Estimates, from a fitted model

For each compound: ML-estimated bulk modulus K [GPa]; ML-estimated ΔH_f [eV/atom]; ML-estimated volume per atom [Å^3]; ML-estimated thermal conductivity κ [W/(m K)]
Ag0.87Ge0.13: 99 0.02 16.92 55
RhSbSe4: 44.3 -0.37 22.9 2.7
La2Ni2Sn: 68 -0.54 22.6 11
Ge2FePr: 97 -0.61 18.99 2.9
Ba9P4Os3O25: 83 -2.71 15.04 1.9
Pr3Te2H9Se6S9: 26.2 -0.67 19.85 0.80
MoDy6O12: 151 -3.54 13.53 2.1
SeF4: 10.8 -1.68 15.68 1.3
Lu0.93Tb0.07: 47.8 -0.11 29.7 11
GdGe0.09Pd2.91B0.44: 144 -0.81 16.00 14
Cu2Ca (#227): 66 -0.13 18.01 77
platinum hydride: 215 0.09 8.83 45
La0.8Gd0.2H2.9: 69 -0.62 11.30 3.1
Sn2Al4Zr7C8: 154 -0.80 14.45 25
SnCr4O8: 206 -2.23 10.33 6.5
molybdenum dinitride: 333 -0.25 9.72 56
Cd5Sr6O15: 95 -1.96 14.99 1.8
Co2Al0.06Ga1.94Ge: 150 -0.29 13.61 28
SRhBi: 125 -0.49 19.28 4.9
Ti2Al2O7: 155 -3.32 11.16 4.5
WSO6: 30.7 -1.73 13.87 4.3
Co0.9Rh0.1: 190 -0.02 11.46 100
P2Ga4O9: 72 -2.28 12.38 3.6
cesium hexabromoselenate (#225): 14.0 -1.08 34.1 0.50
Zr2.86N3.81O0.19: 214 -1.83 11.09 5.4
Cr2NdSi2C: 141 -0.46 14.31 7.2
HfSrSi2O7: 127 -3.45 13.08 2.6
AuFe3Ti2 (#194): 178 -0.30 13.87 12
Nd2NaSbSe6: 46.9 -1.37 26.1 0.72
Eu0.92Cd0.08Se (#225): 51 -2.20 29.3 1.8
GdB2O4: 153 -3.16 10.20 6.1
Ce4P3: 74 -1.48 25.4 1.9